None of the values below was calculated or measured; each is a machine-learned estimate of what the named method would yield. Some random noise has been added.

[surrogate r²SCAN] The solute segregation energy (energy with the dopant at its preferred interface site less that with it in the semiconductor) for one Sb atom in place of a host Ge atom at the plane of contact between WSi<sub>2</sub> and Ge(001) (remark: an idealized interface) is about -1.11 eV.
The surrogate r²SCAN value of the segregation energy (negative when the best interface site is more stable than a site inside the semiconductor) for Cd (hcp) on Ge(001) with a single Ga atom replacing Ge at the interface (remark: an idealized interface) is -0.5 eV.
Modelling one Sn atom in place of a host Ge atom at the buried interface of Gd<sub>3</sub>Si<sub>5</sub>-covered Ge(110) (remark: an idealized interface) with surrogate r²SCAN, one finds that the dopant segregation energy (positive if the dopant prefers the semiconductor interior to every interface site) is -0.69 eV.
For IrSn<sub>2</sub> on Si(110) with N substituting for Si at the interface (remark: an idealized interface), surrogate r²SCAN gives the best-site segregation energy (interface minus semiconductor interior) as -2.21 eV.
The bulk-to-interface segregation energy for an extra Pd atom between lattice sites at the interface of NiGe (MnP type) on SiGe(110) (remark: an idealized interface), according to surrogate r²SCAN, is about -1.57 eV.
Modelling the Pt/Ge(001) heterointerface hosting an extra Li atom between lattice sites (remark: an idealized interface) with surrogate r²SCAN, one finds that the interface segregation energy is -1.53 eV.
Density functional theory with surrogate r²SCAN puts the best-site segregation energy (interface minus semiconductor interior) for the In_Si substitutional defect placed at the Mo<sub>3</sub>Ge (A15)-on-Si(110) interface (remark: an idealized interface) at -1.17 eV.
Property: segregation energy (dopant energy at the best interface site minus that inside the semiconductor); system: the Al interstitial at the plane of contact between PtGe<sub>2</sub> (CaCl2 type) and Ge(001) (remark: an idealized interface); surrogate r²SCAN value: -3.0 eV.
For the Mn interstitial sitting between the Rh<sub>2</sub>Ge (Co2Si type) film and the Si(001) surface (remark: an idealized interface), we find the surrogate r²SCAN segregation energy (dopant energy at the best interface site minus that inside the semiconductor) to be -2.2 eV.
We consider one Ti atom in an interstitial position at the junction of Hf<sub>2</sub>Si and SiGe(001) (remark: an idealized interface), for which the surrogate r²SCAN segregation energy (dopant energy at the best interface site minus that inside the semiconductor) is about -2.9 eV.
Our surrogate r²SCAN estimate of the segregation energy (negative when the best interface site is more stable than a site inside the semiconductor) for interstitial S where VGe<sub>2</sub> meets Si(110) (remark: an idealized interface) is about -3.5 eV.
Note on substitutional S sitting between the RhSi (FeSi type) film and the Si(110) surface (remark: an idealized interface): segregation energy (minimum dopant energy over interface sites minus its energy within the semiconductor) with surrogate r²SCAN is -1.82 eV.
System: an extra Pt atom between lattice sites at an interface site in the Er/Si(110) stack (remark: an idealized interface); functional: surrogate r²SCAN; bulk-to-interface transfer energy (dopant energy at the best interface site minus that in the semiconductor): about -2.41 eV.
The surrogate r²SCAN prediction for the bulk-to-interface segregation energy of a single Co interstitial at the amorphous Al<sub>2</sub>Ti<sub>2</sub>O<sub>7</sub>/Si(001) interface (remark: an idealized interface; a learned potential made the glass) is about -0.2 eV.
